Estimates from a network trained on simulations for known or invented materials

[ML-r2SCAN+rVV10] amorphous 81.8Al2O3-18.2TeO2 (mol%) (remark: a learned potential made the glass): ΔEf = -2.99 eV per atom
[ML-r2SCAN+rVV10] a-Sb54Ge10Te27Se9 (remark: a learned potential made the glass): ΔEf = 0.05 eV per atom
[ML-r2SCAN+rVV10] a-C43H57 (density 2.086 g/cm³) (remark: a learned potential made the glass): ΔEf = 0.08 eV per atom
[ML-r2SCAN+rVV10] amorphous Y46Ta43Si11 oxide (remark: a learned potential made the glass): ΔEf = -3.42 eV per atom
[ML-r2SCAN+rVV10] amorphous Al60Mg27Si13 oxide (remark: a learned potential made the glass): ΔEf = -3.13 eV per atom
[ML-r2SCAN+rVV10] a-Hf0.42Al0.41Si0.17O0.735N0.706 (remark: a learned potential made the glass): ΔEf = -2.39 eV per atom
[ML-r2SCAN+rVV10] amorphous 83ZrO2-17Nb2O5 (mol%) (remark: a learned potential made the glass): ΔEf = -3.41 eV per atom
[ML-r2SCAN+rVV10] amorphous Al59Si29Ge12 oxide (remark: a learned potential made the glass): ΔEf = -2.90 eV per atom
[ML-r2SCAN+rVV10] amorphous Se43Li41Zn16 oxide (remark: a learned potential made the glass): ΔEf = -1.61 eV per atom
[ML-r2SCAN+rVV10] amorphous 59.7HfO2-29.8SiO2-10.5Sc2O3 (mol%) (remark: a learned potential made the glass): ΔEf = -3.52 eV per atom
[ML-r2SCAN+rVV10] amorphous 36.7Ta2O5-43.8ZnO-19.5Ga2O3 (mol%) (remark: a learned potential made the glass): ΔEf = -2.51 eV per atom
[ML-r²SCAN] Ta71Cu14Ir8Pt7 metallic glass (remark: a learned potential made the glass): ΔEf = -0.04 eV per atom
[ML-r2SCAN+rVV10] amorphous 52.7Al2O3-35.1SiO2-12.2HfO2 (mol%) (remark: a learned potential made the glass): ΔEf = -3.19 eV per atom
[ML-r2SCAN+rVV10] amorphous 37.9Ta2O5-62.1ZrO2 (mol%) (remark: a learned potential made the glass): ΔEf = -3.30 eV per atom
[ML-r2SCAN+rVV10] amorphous 37ZnO-21WO3-21SnO2-21GeO2 (mol%) (remark: a learned potential made the glass): ΔEf = -1.84 eV per atom
[ML-r2SCAN+rVV10] amorphous 29Al2O3-36.1TiO2-19.4HfO2-15.5MgO (mol%) (remark: a learned potential made the glass): ΔEf = -3.32 eV per atom
[ML-r2SCAN+rVV10] amorphous Nb70La16Ge14 oxide (remark: a learned potential made the glass): ΔEf = -2.86 eV per atom
[ML-r2SCAN+rVV10] a-Zr0.58Si0.42O1.455N0.364 (remark: a learned potential made the glass): ΔEf = -2.93 eV per atom
[ML-r2SCAN+rVV10] amorphous Nb36Se53Te11 (remark: a learned potential made the glass): ΔEf = -0.65 eV per atom
[ML-r2SCAN+rVV10] amorphous 73.7ZrO2-17La2O3-9.4SiO2 (mol%) (remark: a learned potential made the glass): ΔEf = -3.66 eV per atom
[ML-r2SCAN+rVV10] a-Hf0.67Sc0.29Zr0.04O1.304N0.368 (remark: a learned potential made the glass): ΔEf = -3.28 eV per atom
[ML-r²SCAN] amorphous Mn66B26Ti8 (remark: a learned potential made the glass): ΔEf = 0.01 eV per atom
[ML-r2SCAN+rVV10] a-Sb39Te50Se11 (remark: a learned potential made the glass): ΔEf = -0.02 eV per atom
[ML-r2SCAN+rVV10] amorphous Ge42Al30In28 oxide (remark: a learned potential made the glass): ΔEf = -2.15 eV per atom
[ML-r2SCAN+rVV10] amorphous 58SrO-33TiO2-9ZrO2 (mol%) (remark: a learned potential made the glass): ΔEf = -3.35 eV per atom
[ML-r²SCAN] amorphous Fe57B32Ti11 (remark: a learned potential made the glass): ΔEf = -0.10 eV per atom
[ML-r²SCAN] W49Y16Zr23Nb12 metallic glass (remark: a learned potential made the glass): ΔEf = 0.34 eV per atom
[ML-r2SCAN+rVV10] amorphous 73.4SiO2-19.6B2O3-7P2O5 (mol%) (remark: a learned potential made the glass): ΔEf = -2.76 eV per atom
[ML-r2SCAN+rVV10] a-Si68C16N16 (density 1.516 g/cm³) (remark: a learned potential made the glass): ΔEf = 0.15 eV per atom
[ML-r2SCAN+rVV10] a-Si0.71Al0.29O1.006N0.566 (remark: a learned potential made the glass): ΔEf = -2.25 eV per atom
[ML-r2SCAN+rVV10] amorphous Zn79Ni13Ge8 oxide (remark: a learned potential made the glass): ΔEf = -1.56 eV per atom
[ML-r2SCAN+rVV10] amorphous 78.1ZnO-7Ga2O3-11.8HfO2-3.2GeO2 (mol%) (remark: a learned potential made the glass): ΔEf = -1.95 eV per atom